According to ML-HSE06 hybrid DFT, orthorhombic Rb2TlBr3 (space group Immm) has a predicted energy band gap of 4.40 eV.
At the ML-r2SCAN on a learned potential's paths level, interstitial Pb (Pb_i) diffusion in monoclinic Pb2ScSbO6 (space group C2/c) (ion charge: 2, path: the easiest) shows a diffusion energy barrier of 0.27 eV.